Estimates for ideal, clean interfaces

At the estimated r2SCAN+rVV10 level, cubic LaRu$_2$(100) covered by cubic ZrB$_{12}$(100) shows a work of separation of 3.94 J/m².

At the estimated r2SCAN+rVV10 level, monoclinic Al$_2$Ge$_2$O$_7$(100) covered by X$_1$-La$_2$SiO$_5$(10$\bar{1}$) shows a work of separation of 1.1 J/m².

According to estimated r2SCAN+rVV10, cubic Cu$_3$NbS$_4$(110) covered by tetragonal CuInS$_2$(110) has a work of separation of 0.79 J/m².

According to estimated r2SCAN+rVV10, rhombohedral BaSiF$_6$(11$\bar{2}$0) covered by orthorhombic Pt$_2$Ge$_3$(100) (remark: this method failed a lab check: work of separation) has a work of separation of 0.38 J/m².

According to estimated r2SCAN+rVV10, Li(110) in contact with VSi$_2$(11$\bar{2}$1) (remark: this method has passed no lab check, and failed one on pairs that react) has a work of separation of 1.68 J/m².

According to estimated r2SCAN+rVV10, hexagonal YCu$_5$(0001) covered by cubic ErSb(100) has a work of separation of 1.99 J/m².

At the estimated r2SCAN+rVV10 level, orthorhombic Cu$_2$GeTe$_3$(010) covered by cubic LuPd(100) shows a work of separation of 2.27 J/m².

At the estimated r2SCAN+rVV10 level, hexagonal Mo$_2$GaC(10$\bar{1}$0) covered by orthorhombic Ti$_3$B$_4$(001) shows a work of separation of 4 J/m².

According to estimated r2SCAN+rVV10, hexagonal CuScO$_2$(10$\bar{1}$0) covered by rhombohedral NaLuS$_2$(0001) has a work of separation of 0.49 J/m².

According to estimated r2SCAN+rVV10, cubic Rb$_3$AuO(110) covered by cubic La$_2$Hf$_2$O$_7$(110) has a work of separation of 0.9 J/m².

According to estimated r2SCAN+rVV10, cubic LaP(100) covered by rutile IrO$_2$(100) (remark: this method failed a lab check: work of separation) has a work of separation of 2.2 J/m².

At the estimated r2SCAN+rVV10 level, trigonal HfS$_2$(0001) covered by hexagonal Ru$_7$B$_3$(0001) (remark: this method failed a lab check: work of separation) shows a work of separation of 1.83 J/m².

According to estimated r2SCAN+rVV10, 4H SiC(0001)A covered by α-Pa(110) (remark: this method failed a lab check: work of separation) has a work of separation of 5.43 J/m².

At the estimated r2SCAN+rVV10 level, rhombohedral B$_6$As(01$\bar{1}$2) covered by tetragonal TiH$_2$(101) (remark: this method failed a lab check: work of separation) shows a work of separation of 2.83 J/m².

According to estimated r2SCAN+rVV10, Fm-3m CoSi2(110) on Pnma GeSe(001) (remark: this method failed a lab check: work of separation) has a work of separation of 1.06 J/m².

According to estimated r2SCAN+rVV10, bcc Mo(110) covered by hexagonal Dy(10$\bar{1}$1) has a work of separation of 3.44 J/m².

According to estimated r2SCAN+rVV10, cubic TbHg(110) covered by hexagonal TaB$_2$(10$\bar{1}$1) has a work of separation of 2.51 J/m².

At the estimated r2SCAN+rVV10 level, I4/mcm CuAl2(211) on P42/ncm AuI(001) (remark: this method failed a lab check: work of separation) shows a work of separation of 0.44 J/m².

At the estimated r2SCAN+rVV10 level, D0a TaNi$_3$(001) covered by NaTl-type LiGa(111) shows a work of separation of 2.28 J/m².

According to estimated r2SCAN+rVV10, monoclinic Al$_2$O$_3$(100) covered by tetragonal CdGeAs$_2$(100) has a work of separation of 0.27 J/m².

According to estimated r2SCAN+rVV10, orthorhombic Te$_2$SO$_7$(110) covered by α-Pt$_2$Si(101) (remark: this method failed a lab check: work of separation) has a work of separation of 0.69 J/m².

According to estimated r2SCAN+rVV10, Fm-3m Cu(111) on Pm-3m LaZn(110) has a work of separation of 2.57 J/m².

At the estimated r2SCAN+rVV10 level, rock-salt ThSe(100) covered by cubic LaSn$_3$(100) shows a work of separation of 1.5 J/m².

According to estimated r2SCAN+rVV10, hexagonal Ni$_3$N(11$\bar{2}$1) covered by tetragonal YB$_4$(100) has a work of separation of 2.94 J/m².

According to estimated r2SCAN+rVV10, antiperovskite Na$_3$OCl(100) covered by CaCu5-type ThIr$_5$(0001) (remark: this method failed a lab check: work of separation) has a work of separation of 1.94 J/m².

At the estimated r2SCAN+rVV10 level, orthorhombic GeSe(001) covered by AlB2-type YSi$_2$(11$\bar{2}$0) (remark: this method failed a lab check: work of separation) shows a work of separation of 0.62 J/m².

According to estimated r2SCAN+rVV10, Fd-3m YIr2(100) on Pna21 MgGeN2(010) (remark: this method failed a lab check: work of separation) has a work of separation of 2.7 J/m².

According to estimated r2SCAN+rVV10, Fm-3m Al(110) on Pnnm CaBr2(110) (remark: this method failed a lab check: work of separation) has a work of separation of 0.24 J/m².

At the estimated r2SCAN+rVV10 level, I4/mmm WSi2(001) on Pm-3m VRh3(110) shows a work of separation of 4.98 J/m².

According to estimated r2SCAN+rVV10, CuZn(110) in contact with W$_2$B(101) (remark: this method has passed no lab check, and failed one on pairs that react) has a work of separation of 3.7 J/m².

According to estimated r2SCAN+rVV10, hexagonal Ru(0001) covered by antifluorite Ir$_2$P(100) has a work of separation of 5.46 J/m².

According to estimated r2SCAN+rVV10, Im-3m Fe(110) on Pnma CaH2(100) (remark: this method failed a lab check: work of separation) has a work of separation of 2.17 J/m².